# Learned estimates of DFT results (not first-principles results)

[ML-r2SCAN meta-GGA] NiCr2V3 (100) [P4/mmm]: isotropic surface stress f (tensile positive) = 1.22 N/m
[ML-r2SCAN+rVV10] Sn3Sc5Se (11-22) [P6_3/mcm]: isotropic surface stress f (tensile positive) = 0.81 N/m
[ML-r2SCAN meta-GGA] Cu2MnGeTe4 [Pmn21], (010) surface: isotropic surface stress f (tensile positive) = 0.17 N/m
[ML-r2SCAN meta-GGA] Ti2CO (0001) [R-3m]: isotropic surface stress f (tensile positive) = 0.05 N/m
[ML-r2SCAN meta-GGA] CuNiBaGe (0001) [R3m]: isotropic surface stress f (tensile positive) = 0.58 N/m
[ML-r2SCAN meta-GGA] HfCoGe [Pnma], (001) surface: isotropic surface stress f (tensile positive) = 2.04 N/m
[ML-r2SCAN meta-GGA] CoY6BaGe11 (112) [P-4m2]: isotropic surface stress f (tensile positive) = 0.93 N/m
[ML-r2SCAN meta-GGA] NaP [P212121], (111) surface: isotropic surface stress f (tensile positive) = 0.34 N/m
[ML-r2SCAN meta-GGA] Fe2ZrGe2 (010) [Pbcm]: isotropic surface stress f (tensile positive) = 1.70 N/m
[ML-r2SCAN meta-GGA] Sr2Cu2CrS5 [C2/m], (31-1) surface: isotropic surface stress f (tensile positive) = 0.49 N/m
[ML-r2SCAN meta-GGA] yttrium orthoniobate (10-1) [P2/c]: isotropic surface stress f (tensile positive) = 2.05 N/m
[ML-r2SCAN meta-GGA] GdMnO3 [Pnma], (112) surface: isotropic surface stress f (tensile positive) = 1.53 N/m
[ML-r2SCAN+rVV10] PbSe3 (110) [P4/nmm]: isotropic surface stress f (tensile positive) = 0.14 N/m
[ML-r2SCAN meta-GGA] Co2TiSi2 (001) [I4/mmm]: isotropic surface stress f (tensile positive) = 0.39 N/m
[ML-r2SCAN+rVV10] BiAuBa (0001) [P6_3/mmc]: isotropic surface stress f (tensile positive) = -0.03 N/m
[ML-r2SCAN meta-GGA] Zn2Co3Sc (10-11) [P6/mmm]: isotropic surface stress f (tensile positive) = 1.23 N/m
[ML-r2SCAN+rVV10] AuNa3O (210) [Pm-3m]: isotropic surface stress f (tensile positive) = 0.27 N/m
[ML-r2SCAN meta-GGA] TmPdGa4 [Cmcm], (112) surface: isotropic surface stress f (tensile positive) = 1.76 N/m
[ML-r2SCAN meta-GGA] SrRu2Si2 [I4/mmm], (101) surface: isotropic surface stress f (tensile positive) = 0.97 N/m
[ML-r2SCAN meta-GGA] MnHoY3Si7 (0001) [P6_222]: isotropic surface stress f (tensile positive) = 0.87 N/m
[ML-r2SCAN meta-GGA] Al3InAs4 (010) [Cm]: isotropic surface stress f (tensile positive) = 0.57 N/m
[ML-r2SCAN meta-GGA] Y3Sb2Si (001) [Immm]: isotropic surface stress f (tensile positive) = 0.65 N/m
[ML-r2SCAN meta-GGA] ZnPdY (102) [Pnma]: isotropic surface stress f (tensile positive) = 0.89 N/m
[ML-r2SCAN meta-GGA] SrSN (001) [P2_1/c]: isotropic surface stress f (tensile positive) = 0.38 N/m